La2Lu6Cd9In2Pt14 [P4/mmm] by ML-r²SCAN => interband ε2 (1.5 eV) 23.0
Ti12Nb5W2Au9 [Pmmm, no. 47] by ML-r²SCAN => states at the Fermi level 0.79 per eV per atom